Surrogate-model predictions

crystal, method, remark, work of separation [J m⁻²]
anti-K2NiF4-type Ca₄P₂O (001) on top of zircon-type CaCrO₄ (110), ML-r2SCAN+rVV10, -, 0.73
I4/mcm Nb5Ge3(110) on P2/c InNbO4(010), ML-r2SCAN+rVV10, this method failed a lab check: work of separation, 2.56
orthorhombic V₂MoO₈ (010) on top of hexagonal BaAgP (112̄0), ML-r2SCAN+rVV10, -, 1.46
P63/mmc Ti(0001) on Pnma IrSi(011), ML-r2SCAN+rVV10, -, 4.69